Machine-learning estimates, not calculations

With ML-r²SCAN+rVV10, we obtain for orthorhombic LaOS(201)/SiC(110) (F-43m) a work of separation of 1.7 J m⁻².

Calculations on NaTl-type LiGa(100)/orthorhombic PtGe2(010) with ML-r²SCAN+rVV10 yield a work of separation of 1.82 J m⁻².